{"formula": "YSi (001)/CuAlSe₂ (110) interface", "xc": "ML-r2SCAN+rVV10 with HSE06 band edges", "remark": "this method failed a lab check", "electron barrier [eV]": 0.92}
{"formula": "orthorhombic IrIn₅Se₄S₄", "sg": "Cmm2, No. 35", "xc": "ML-r2SCAN", "electronic permittivity by r2SCAN": 7.18}
{"formula": "monoclinic NaCa₄InS₆", "sg": "C2/m, No. 12", "case": "vacant Ca site, in the growth regime where the defect forms most readily", "xc": "ML-r2SCAN+rVV10 with HSE06 band edges", "remark": "further charges may be stable", "formation energy with Fermi level in mid gap [eV]": 1.15}
{"formula": "orthorhombic La₂RhN₃", "sg": "Immm, No. 71", "case": "(100) facet", "xc": "ML-r2SCAN", "work function [eV]": 3.21}